Calculated results with some random noise added

{"compound": "α-Al2O3", "system": "vacant O site next to a V_O vacancy", "method": "approximate HSE06", "binding energy (attraction positive) for v_O(-2) + v_O(0) → v_O–v_O(-2) [eV]": 1.41}